Output of a DFT surrogate for known or invented materials.

an ML model of the study of adsorption in HSE06 (starting from r2SCAN's structures) run on Fe₂O₆U (space group P3̄1m, #162), (101̄1) slab finished: H adsorption energy (HSE06) = -1.00 eV
ML-RPBE run on MgMoSn (space group Pnma, #62), (210) slab finished: DFT-RPBE CO adsorption energy = -1.74 eV
ML-r²SCAN run on Ir₂Mg₃Y₃Zn (space group P6̄2m, #189), (101̄1) slab finished: r²SCAN adsorption energy of CH₃ = 0.07 eV
ML-r²SCAN run on Hg₂Pt₅Ti (space group P4/mmm, #123), (201) slab finished: r²SCAN adsorption energy of CO = -1.77 eV
an ML model of the study of adsorption in HSE06 (starting from r2SCAN+rVV10's structures) run on CuTiZr₄ (space group P4/mmm, #123), (001) slab finished: S adsorption energy (HSE06) = -3.84 eV
an ML model of the study of adsorption in HSE06 (starting from r2SCAN's structures) run on NbTi₂Tl (space group P4/mmm, #123), (111) slab finished: CO adsorption energy (HSE06) = -2.97 eV
ML-r²SCAN run on Mg8Pt2Si (space group Immm), (001) surface finished: adsorption energy E_ads of H at the r2SCAN level = -0.32 eV
an ML model of the study of adsorption in HSE06 (starting from r2SCAN+rVV10's structures) run on As₂SnSr (space group C2/c, #15), (310) slab finished: S adsorption energy (HSE06) = -0.65 eV
ML-RPBE run on AuSnY (space group Pnma, #62), (101) slab finished: ΔE_H (RPBE) = -0.28 eV
ML-r²SCAN run on GaMnTi (space group P6₃/mmc, #194), (0001) slab finished: r²SCAN adsorption energy of HCOO = -3.40 eV
ML-RPBE run on Ca₄O₉Ta₂ (space group P3̄c1, #165), (011̄2) slab finished: DFT-RPBE NH adsorption energy = 1.73 eV
ML-RPBE run on As₂S₃Sc₆Se (space group C2/m, #12), (201̄) slab finished: ΔE_Cl (RPBE) = -1.81 eV
ML-r²SCAN run on Bi2PdHfSe6 (space group P21/c), (001) surface finished: adsorption energy E_ads of O at the r2SCAN level = 1.55 eV
ML-r²SCAN run on Mo₄PdTe₈ (space group P3̄m1, #164), (022̄1) slab finished: r²SCAN adsorption energy of H₂O = -0.60 eV
ML-BEEF-vdW, on RPBE's structures run on ScGa7N8 (space group Cm), (001) surface finished: N adsorption energy (BEEF-vdW) = 1.77 eV
ML-RPBE run on OS₃Zr₁₂ (space group P4̄m2, #115), (001) slab finished: ΔE_H (RPBE) = -1.00 eV
ML-RPBE run on HfTi2N (space group Cmc21), (010) surface finished: ΔE_H (RPBE) = -1.03 eV
ML-RPBE run on ZnMoO4 (space group P2/c), (11-2) surface finished: ΔE_O (RPBE) = 3.17 eV
ML-r²SCAN run on AsCa₄Ga₅ (space group Amm2, #38), (001) slab finished: r²SCAN adsorption energy of H₂O = -0.79 eV
ML-RPBE run on InPt₄Ru₄Ta (space group P3̄1m, #162), (112̄1) slab finished: DFT-RPBE COOH adsorption energy = -1.07 eV
an ML model of the study of adsorption in HSE06 (starting from r2SCAN's structures) run on AlFe₂HoNi₇Si₂ (space group P4mm, #99), (103) slab finished: O adsorption energy (HSE06) = -1.31 eV
an ML model of the study of adsorption in HSE06 (starting from r2SCAN+rVV10's structures) run on LaNi₄Sc₆ (space group P6̄m2, #187), (202̄1) slab finished: O adsorption energy (HSE06) = -3.38 eV
ML-BEEF-vdW, on RPBE's structures run on Cu₂Si (space group Imma, #74), (110) slab finished: S adsorption energy (BEEF-vdW) = -0.98 eV
ML-r²SCAN run on Fe₃Ti (space group P6₃/mmc, #194), (101̄0) slab finished: r²SCAN adsorption energy of CH₃ = -0.14 eV
ML-RPBE run on S₂SiZn (space group I4̄2d, #122), (110) slab finished: DFT-RPBE NH₂ adsorption energy = -0.05 eV
an ML model of the study of adsorption in HSE06 (starting from r2SCAN's structures) run on InO₄Ta (space group C2/m, #12), (001) slab finished: S adsorption energy (HSE06) = 1.25 eV
an ML model of the study of adsorption in HSE06 (starting from r2SCAN+rVV10's structures) run on Ag₃Li₃Sn (space group R3m, #160), (0001) slab finished: C adsorption energy (HSE06) = 4.26 eV
an ML model of the study of adsorption in HSE06 (starting from r2SCAN's structures) run on Co2NbAl (space group Fm-3m), (331) surface finished: C adsorption energy (HSE06) = 1.10 eV
ML-RPBE run on ThCo2Ni3 (space group Cmmm), (021) surface finished: ΔE_H (RPBE) = -0.72 eV
an ML model of the study of adsorption in HSE06 (starting from r2SCAN's structures) run on O₅Sr₂W (space group Pnma, #62), (001) slab finished: H adsorption energy (HSE06) = 0.72 eV
an ML model of the study of adsorption in HSE06+D4 (starting from r2SCAN's structures) run on GaO₂Y₂ (space group P3̄m1, #164), (0001) slab finished: OH adsorption energy (HSE06+D4) = -1.90 eV
an ML model of the study of adsorption in HSE06 (starting from r2SCAN's structures) run on Ca₃P₃Sc (space group Pnma, #62), (013) slab finished: O adsorption energy (HSE06) = -0.89 eV